Estimated by a model fitted to DFT

Calculations on Ag on Zr's site next to La on Zr's site in monoclinic ZrO2 (P21/c) with estimated HSE06 hybrid DFT yield a binding energy E_b (isolated defects minus complex) for Ag_Zr^{-} + La_Zr^{-} ⇌ (Ag_Zr–La_Zr)^{2-} of 0.53 eV.
With ML-estimated r2SCAN meta-GGA, we obtain for interstitial I diffusion in rhombohedral YOF (q = +3) a migration barrier of 1.76 eV.
With estimated HSE06 hybrid DFT, we obtain for an Y_Si-K_Si pair in HfSiO4 (#141) (remark: shallow levels aren't counted) a transition level ε(0/+) measured down from the CBM of 6.15 eV.
With ML-estimated HSE06 hybrid DFT, we obtain for Cd on Y's site next to Si on O's site in cubic Y2O3 (Ia-3) (remark: shallow levels aren't counted) a transition level ε(-/+) measured down from the CBM of 2.25 eV.
With ML-predicted r2SCAN meta-GGA, we obtain for vacancy-mediated Sn diffusion on the Ge sublattice in diamond-cubic Ge (q = 0) a migration barrier of 0.99 eV.
With ML-HSE06 hybrid DFT, we obtain for a Mg_Si-Fe_Si pair in low quartz (SiO2) (remark: shallow levels aren't counted) a transition level ε(-/0) measured from the VBM of 2.68 eV.
With surrogate r2SCAN meta-GGA, we obtain for vacancy-mediated Bi diffusion on the Zr sublattice in rock salt ZrN a migration barrier of 3.87 eV.
With ML-estimated HSE06 hybrid DFT, we obtain for In on Zn's site next to Mg on Zn's site in zinc-blende ZnSe (F-43m) a binding energy E_b (isolated defects minus complex) for E_F at the VBM of 0.05 eV.
Calculations on Cd on In's site next to Li on In's site in zinc-blende InP (F-43m) with estimated HSE06 hybrid DFT yield a binding energy E_b (isolated defects minus complex) for E_F at the CBM of -0.59 eV.
Calculations on vacancy-mediated O diffusion on the C sublattice in 4H-SiC (q = +1) with ML-predicted r2SCAN meta-GGA yield a migration barrier of 3.86 eV.
With ML-HSE06 hybrid DFT, we obtain for O on As's site next to interstitial Li in zinc-blende GaAs (F-43m) a binding energy E_b (isolated defects minus complex) for O_As^{-} + Li_i^{+} ⇌ (O_As–Li_i)^{0} of 0.89 eV.
With surrogate HSE06 hybrid DFT, we obtain for a Si_O-Li_La pair in A-type La2O3 (remark: shallow levels aren't counted) a transition level ε(3-/2-) measured from the VBM of 3.91 eV.
Calculations on Ga on Zn's site next to W on Zn's site in InGaZnO4 (P2/m) (an ordered alloy) with surrogate HSE06 hybrid DFT (remark: shallow levels aren't counted) yield a transition level ε(4+/5+) measured down from the CBM of 1.73 eV.
With ML-predicted HSE06 hybrid DFT, we obtain for a Sc_Ga-P_Ga pair in wurtzite GaN a binding energy E_b (isolated defects minus complex) for P_Ga^{0} + Sc_Ga^{0} ⇌ (P_Ga–Sc_Ga)^{0} of 0.42 eV.
Calculations on interstitial La diffusion in zinc blende BN (q = +3) with ML-predicted r2SCAN meta-GGA yield a migration barrier of 3.19 eV.
Calculations on a Ni_i-Mo_Hf pair in monoclinic HfO2 with surrogate HSE06 hybrid DFT (remark: shallow levels aren't counted) yield a transition level ε(3-/2-) measured from the VBM of 5.41 eV.
With ML-predicted HSE06 hybrid DFT, we obtain for a Si_O-Sb_Sn pair in tetragonal rutile SnO2 (remark: shallow levels aren't counted) a transition level ε(+/3+) measured from the VBM of 1.79 eV.
Calculations on a P_O-Fe_Hf pair in ordered Hf0.5Zr0.5O2 (#7) (ordered alloy) with surrogate HSE06 hybrid DFT yield a binding energy E_b (isolated defects minus complex) for Fe_Hf^{-} + P_O^{2+} ⇌ (Fe_Hf–P_O)^{+} of 2.12 eV.
Calculations on a Fe_i-V_O pair in theta-Al2O3 with ML-estimated HSE06 hybrid DFT (remark: shallow levels aren't counted) yield a transition level ε(3+/4+) measured from the VBM of 1.21 eV.
With surrogate r2SCAN meta-GGA, we obtain for Se migration by the vacancy mechanism in Si (Fd-3m) (diamond-cubic, on Si's site, paired with a vacancy of Si, charge -2) a migration barrier of 1.74 eV.
With ML-estimated HSE06 hybrid DFT, we obtain for a C_O-C_O pair in zincite (ZnO) a binding energy E_b (isolated defects minus complex) for C_O^{-} + C_O^{0} ⇌ (C_O–C_O)^{-} of 1.18 eV.
Calculations on a Mn_i-Be_Ga pair in 3C-GaP with estimated HSE06 hybrid DFT yield a binding energy E_b (isolated defects minus complex) for Be_Ga^{-} + Mn_i^{2+} ⇌ (Be_Ga–Mn_i)^{+} of 1.19 eV.
Calculations on a C_Ge-B_Ge pair in α-quartz GeO2 with estimated HSE06 hybrid DFT yield a binding energy E_b (isolated defects minus complex) for B_Ge^{-} + C_Ge^{0} ⇌ (B_Ge–C_Ge)^{-} of -0.17 eV.
Calculations on interstitial P diffusion in zinc blende GaSb (q = 0) with surrogate r2SCAN meta-GGA yield a migration barrier of 0.51 eV.
Calculations on a P_Si-Mg_Si pair in zircon-type ZrSiO4 with ML-HSE06 hybrid DFT (remark: shallow levels aren't counted) yield a transition level ε(-/0) measured from the VBM of 1.25 eV.
Calculations on a pair made of an interstitial vanadium atom and a Be-on-O antisite in bromellite (BeO) with ML-HSE06 hybrid DFT (remark: shallow levels aren't counted) yield a transition level ε(5-/3-) measured down from the CBM of 0.07 eV.
With ML-predicted HSE06 hybrid DFT, we obtain for a Co_i-P_As pair in cubic AlAs a binding energy E_b (isolated defects minus complex) for P_As^{0} + Co_i^{+} ⇌ (P_As–Co_i)^{+} of 0.08 eV.
With estimated HSE06 hybrid DFT, we obtain for Fe on Al's site next to O on N's site in wurtzite AlN (P63mc) a binding energy E_b (isolated defects minus complex) for Fe_Al^{0} + O_N^{+} ⇌ (Fe_Al–O_N)^{+} of 0.14 eV.
With ML-estimated r2SCAN meta-GGA, we obtain for vacancy-mediated Ga diffusion on the Ni sublattice in fluorite-type NiSi2 a migration barrier of 3.46 eV.
With ML-estimated HSE06 hybrid DFT, we obtain for a Na_i-Al_C pair in diamond (C) (remark: shallow levels aren't counted) a transition level ε(0/+) measured from the VBM of 0.4 eV.
With ML-predicted HSE06 hybrid DFT, we obtain for a Cr_i-As_O pair in rhombohedral AlLaO3 (#167) a binding energy E_b (isolated defects minus complex) for As_O^{-} + Cr_i^{2+} ⇌ (As_O–Cr_i)^{+} of 1.31 eV.
With ML-estimated HSE06 hybrid DFT, we obtain for Hf on Si's site next to a vacancy of N in β-Si3N4 (P63/m) (remark: shallow levels aren't counted) a transition level ε(3-/2-) measured from the VBM of 5.2 eV.